At the ML-r²SCAN+U level, CrCoTeO6 (space group P-31c) shows an E_form of -1.46 eV per atom. According to ML-r²SCAN and r²SCAN+rVV10, BeCd4S5 (space group P4/mmm) has an ε(0) of 13.7. According to ML-DFT (r2SCAN), TaHgBi2O6 (space group P2_1/c) has an estimated bandgap of 2.22 eV. At the ML-DFT (r2SCAN) level, Sn3CO8 (space group Immm) shows a mh of 2.06 mₑ. At the ML-DFT (r2SCAN) level, InGaSb2Se8 (space group P2/m) shows a B0 of 26.3 GPa. According to ML-DFT (r2SCAN), the Mg2AgTlAs2Se6(011) surface (space group I222) has an ionization potential (IP) of 5.39 eV. At the ML-hybrid DFT (HSE06) level, the AgNaK2Se2(211) surface (space group Ibam) (from the bulk band edges) shows an ionization potential (IP) of 4.08 eV. At the ML-DFT (r2SCAN) level, Al3Hf2 (space group Fdd2) shows an E_form of -0.47 eV per atom. According to ML-r²SCAN+rVV10 with HSE06 band edges, the TbAs(100) [Fm-3m]/CdS(11-20) [P6_3mc] contact (remark: this method failed a lab check; 4f levels left out) has a φBn of 0.37 eV. At the ML-r²SCAN+rVV10 level, a-In0.96Si0.04O1.52 (remark: a learned potential made the glass) shows a tensile modulus of 107 GPa. According to ML-DFT (r2SCAN), Br solute in Cu at 500 K has a GB segregation free energy of -1.15 eV. According to ML-PBE0, SrIF3 (space group P-6m2) has an ε(0) of 12.6. At the ML model of the study of adsorption in HSE06+D4 (starting from r²SCAN's structures) level, the (213) surface of SePtSn (space group Pnma) shows an E_ads(N) from HSE06+D4 of 1.59 eV. At the ML-r²SCAN+rVV10 with HSE06 band edges level, H_i in SnZnRbAgTe4 (space group I-4) (remark: further charges may be stable) shows a (0/+1) level relative to the valence band maximum of 0.71 eV. According to ML-DFT (r2SCAN), a-Al2O3 with a NbBe metal gate (remark: a learned potential made the glass) has a W_sep (unrelaxed) of 2.73 J m-2. At the ML-DFT (r2SCAN) level, K2VTe3O12 (space group R-3m) shows a high-frequency dielectric constant ε∞ of 4.07. At the ML-r²SCAN+rVV10 level, a-Ta0.91Y0.09O2.41 (remark: a learned potential made the glass) shows a formation energy E_f of -3.10 eV per atom. According to ML-DFT (r2SCAN), Be2MgSe3 (space group Pbam) has an electron effective mass of 0.45 mₑ. At the ML-r²SCAN+U level, CaCoP2O8 (space group C2/m) shows a B0 of 83 GPa. According to ML-r²SCAN+rVV10, a-Ge0.24C0.17N0.59 (2.568 g/cm3) (remark: a learned potential made the glass) has a tensile modulus of 144 GPa. According to ML-DFT (r2SCAN), a-Al2O3 with an Y3Bi metal gate (remark: a learned potential made the glass; this method failed a lab check) has a Φm,eff of 3.34 eV. At the ML model of the study of adsorption in HSE06 (starting from r²SCAN's structures) level, the AlIrZr4(110) surface (space group I422) shows an E_ads(S) from HSE06 of -3.47 eV. At the ML-DFT (r2SCAN) level, a-SiO2/a-HfO2 (Hg oxide layer, 3.6×10¹⁴ cations cm⁻²) (remark: a learned potential made the glass; this method failed a lab check; the HfO2 is largely crystalline) shows a threshold voltage shift of -0.661 V. According to ML-r²SCAN and r²SCAN+rVV10, Al5In10Cu3Te3S21 (space group P21) has an ε(0) of 9.6. According to ML-DFT (r2SCAN), the Hf7C10N2(0001) surface (space group R-3m) has a WF of 5.47 eV. At the ML-r²SCAN+rVV10 level, a C(0001) [P6_3/mmc]/BPO4(100) [I-4] stack (remark: this method failed a lab check) shows an interfacial work of separation of 0.17 J m-2. According to ML-HSE06 on a learned potential's paths, C migration by the vacancy mechanism in C (space group R-3m) (path: the easiest) has an activation barrier for hopping of 1.23 eV. At the ML model of the study of a defect (r²SCAN, against HSE06's band edges) level, Co on Sn's site in BeSnAsP (space group Cc) (remark: further charges may be stable) shows a defect formation energy at mid-gap under the most favorable growth conditions of 2.01 eV. According to ML-DFT (r2SCAN), Mn as a dilute alloying solute in zirconium (Zr) (space group P6_3/mmc) has a solution enthalpy referenced to the pure solute element of 0.36 eV. According to ML-DFT (r2SCAN), the Al3Pt2Gd(30-31) surface (space group P6/mmm) has a surface energy σ of 1.64 J m-2. According to ML-r²SCAN+rVV10, a-Si0.33Sb0.42Te0.25 (remark: a learned potential made the glass) has a density of 5.05 g/cm3. According to ML-DFT (r2SCAN), the KRhS2O8(111) surface (space group C2/m) (from the bulk band edges) has an ionization potential (IP) of 6.77 eV.